# Output of a DFT surrogate for known or invented materials (not first-principles results)

Calculations on Sr₂Mg₈Ag₂Sn₇Ir₅ in P-6m2, hexagonal with ML-DFT-r2SCAN yield a wavelength of the reflectance dip of 465 nm.

With ML-DFT-r2SCAN, we obtain for As₂RhPt in P4mm, tetragonal a wavelength of the reflectance dip of 561 nm.

With ML-DFT-r2SCAN, we obtain for Ag₂RhAu in P4/mmm, tetragonal a wavelength of the reflectance dip of 473 nm.

With ML-DFT-r2SCAN, we obtain for Mg2Zr2Ti2Ni3Pt3 in Pmn21 a wavelength of the reflectance dip of 543 nm.

With ML-DFT-r2SCAN, we obtain for Sc₂Al₈Pd₉Au₃ in P-6m2, hexagonal a wavelength of the reflectance dip of 451 nm.

With ML-DFT-r2SCAN, we obtain for SrLaMgGaAg₄ in Cm, monoclinic a wavelength of the reflectance dip of 504 nm.

Calculations on Ca₄PtZn₃ in P4/mmm, tetragonal with ML-DFT-r2SCAN yield a wavelength of the reflectance dip of 487 nm.

With ML-r²SCAN+rVV10, we obtain for Ga₂BiP in P-4m2, tetragonal a wavelength of the reflectance dip of 528 nm.

Calculations on CuSnP in Cmcm with ML-r²SCAN+rVV10 yield a wavelength of the reflectance dip of 467 nm.

With ML-DFT-r2SCAN, we obtain for HoIr₂P₂ in P-4m2, tetragonal a wavelength of the reflectance dip of 553 nm.

Calculations on IrTaO₅ in Cmmm, orthorhombic with ML-r²SCAN+rVV10 yield a wavelength of the reflectance dip of 548 nm.

With ML-DFT-r2SCAN, we obtain for LaPd₂SbAs in P4/nmm, tetragonal a wavelength of the reflectance dip of 631 nm.

Calculations on Hf₂Ti₂C₃ in C2/m, monoclinic with ML-DFT-r2SCAN yield a wavelength of the reflectance dip of 504 nm.

Calculations on Ni₂₁Sn₂P₆ in Fm-3m, cubic with ML-DFT-r2SCAN yield a wavelength of the reflectance dip of 480 nm.

With ML-DFT-r2SCAN, we obtain for SrAgAu₂Ga₂ in P-3m1, trigonal a wavelength of the reflectance dip of 453 nm.

Calculations on Ti₅Co₆Sn₄Ru₂ in I4₁/acd, tetragonal with ML-DFT-r2SCAN yield a wavelength of the reflectance dip of 554 nm.

Calculations on SrPtO₃ in Pm-3m, cubic with ML-DFT-r2SCAN yield a wavelength of the reflectance dip of 497 nm.

Calculations on hollandite-type KIr₄O₈ in I4/m, tetragonal with ML-DFT-r2SCAN yield a wavelength of the reflectance dip of 593 nm.

Calculations on ErCu4Ag in F-43m with ML-DFT-r2SCAN yield a wavelength of the reflectance dip of 650 nm.

Calculations on BaZnSnBi in I4/mmm, tetragonal with ML-r²SCAN+rVV10 yield a wavelength of the reflectance dip of 563 nm.

With ML-DFT-r2SCAN, we obtain for ScPd₄In in F-43m, cubic a wavelength of the reflectance dip of 629 nm.

Calculations on Hf2PdZn8 in P4/mmm with ML-DFT-r2SCAN yield a wavelength of the reflectance dip of 448 nm.

Calculations on ZrRhCu₂ in Cmcm, orthorhombic with ML-DFT-r2SCAN yield a wavelength of the reflectance dip of 622 nm.

With ML-DFT-r2SCAN, we obtain for Mg₂Zn₃In₃Ag in I4/mmm, tetragonal a wavelength of the reflectance dip of 597 nm.